# Values estimated by a neural network for known or invented materials (not calculations)

| Formula | Space group | Functional | Result |
|---|---|---|---|
| La3PO2 | P-3m1, #164 | ML-r2SCAN+rVV10 | Drude plasma frequency 3.84 eV |
| Cd5Si5N4 | C2/c, #15 | ML-r²SCAN | Drude plasma frequency 2.94 eV |
| Mg2ZrAg3 | P4/mmm, #123 | ML-r²SCAN | Drude plasma frequency 5.32 eV |
| ScNi4Al3 | R-3m, #166 | ML-r²SCAN | Drude plasma frequency 5.16 eV |
| SrRh3Bi5 | P2/m, #10 | ML-r²SCAN | Drude plasma frequency 3.00 eV |
| Y8Al5Zn15Pd16 | Fmmm | ML-r²SCAN | Drude plasma frequency calculated with r2SCAN 3.41 eV |
| Cr2TiCN2 | P-3m1, #164 | ML-r²SCAN | Drude plasma frequency 2.57 eV |
| HfPdNiSn | F-43m, #216 | ML-r²SCAN | Drude plasma frequency 4.03 eV |
| Hf4NbRu5 | P4/mmm | ML-r²SCAN | Drude plasma frequency 3.83 eV |
| Ca2LaGa24Pd12 | I4/mmm | ML-r²SCAN | Drude plasma frequency 4.13 eV |
| SrIn11Ge | C2/m, #12 | ML-r²SCAN | Drude plasma frequency 5.53 eV |
| Ba2CuAu | P6_3/mmc, #194 | ML-r²SCAN | Drude plasma frequency 2.83 eV |
| Zr5Co2Ni | I4/mcm, #140 | ML-r²SCAN | Drude plasma frequency 2.26 eV |
| CaY2Ni4Al2 | C2/m, #12 | ML-r²SCAN | Drude plasma frequency 3.65 eV |
| YAu3Zn9 | Pmmm | ML-r2SCAN, from the Fermi surface | mean intraband plasma frequency 5.40 eV |
| BaYZr7Ga7 | P6_3/mcm, #193 | ML-r²SCAN | Drude plasma frequency 2.34 eV |
| Zr6Sc2Mn3Ni27Pt2 | I212121 | ML-r²SCAN | Drude plasma frequency 2.25 eV |
| YIrCu | Imma | ML-r²SCAN | Drude plasma frequency 3.81 eV |
| Sc6TaTePt5 | C2/m, #12 | ML-r²SCAN | Drude plasma frequency 2.70 eV |
| EuScGe | I4/mmm | ML-r²SCAN | Drude plasma frequency 1.21 eV |
| LaRh3Sb2 | C2/m, #12 | ML-r²SCAN | Drude plasma frequency 2.08 eV |
| Sc6Ru5Ge | C2/m, #12 | ML-r²SCAN | Drude plasma frequency 3.41 eV |
| La3Mg7Ag9Au3 | P2_1/c, #14 | ML-r²SCAN | Drude plasma frequency 3.48 eV |
| Hf4VC5 | Cmmm, #65 | ML-r²SCAN | Drude plasma frequency calculated with r2SCAN 3.44 eV |
| Ti3Ga3C5 | P6_3/mmc, #194 | ML-r²SCAN | Drude plasma frequency 3.26 eV |
| YbMnGe | Pnma, #62 | ML-r²SCAN | Drude plasma frequency 1.13 eV |
| Sr2ZnPtO6 | P2_1/c, #14 | ML-r2SCAN+U | Drude plasma frequency 1.33 eV |
| Ca3InBi2N | Immm, #71 | ML-r2SCAN+rVV10 | Drude plasma frequency 1.53 eV |
| Zr2Co | Fd-3m, #227 | ML-r²SCAN | Drude plasma frequency 1.94 eV |
| La3CTe | P-31m, #162 | ML-r2SCAN+rVV10 | Drude plasma frequency 2.39 eV |
| La2Pt3Zn2 | Cmcm, #63 | ML-r²SCAN | Drude plasma frequency 3.21 eV |
| Ti2Pt3 | I4/mmm, #139 | ML-r²SCAN | Drude plasma frequency 4.11 eV |